Estimated by a model fitted to DFT

estimated HSE06 predicts that a single Cl interstitial as a nearest neighbour of one Pt atom in place of a host Si atom in diamond cubic Si [Fd-3m] has a fixed-charge binding energy (q = +1) of 0.96 eV.
ML-estimated HSE06 predicts that Fe on Hf's site next to interstitial Li in baddeleyite-type HfO2 has a binding energy for Fe_Hf(+1) + Li_i(+1) → Fe_Hf–Li_i(+2) of 0.02 eV.
ML-HSE06 gives sulfur replacing a nitrogen atom beside beryllium replacing a boron atom in h-BN [P63/mmc] a binding energy of the pair in charge state +1 of 1.16 eV.
ML-estimated HSE06 predicts that Sc on Ga's site next to interstitial Mn in hexagonal GaN has a pair binding energy at total charge +2 of 0.31 eV.
surrogate HSE06 predicts that a N atom occupying an O site paired with W substituting for Ga in beta-Ga2O3 has a charge-neutral pair binding energy of 1.9 eV.
estimated HSE06 predicts that the nearest-neighbour configuration of the S-on-N substitution and a single Mn atom replacing Al in wurtzite AlN has a fixed-charge binding energy for Mn_Al(0) + S_N(+1) → Mn_Al–S_N(+1) of 0.52 eV.
ML-HSE06 predicts that a V_Hf vacancy paired with a Li atom at an interstitial site in Hf0.5Zr0.5O2 in hafnia's polar orthorhombic form, with Hf and Zr in alternate (001) planes has a binding energy (positive if they attract) (between neutral defects) of 5.67 eV.
estimated HSE06 predicts that the Ca_In-Ti_In pair in In0.5Ga0.5As, with In and Ga in alternate (001) planes (the real alloy is mostly random) has a binding energy when E_F lies at mid-gap of 0.31 eV.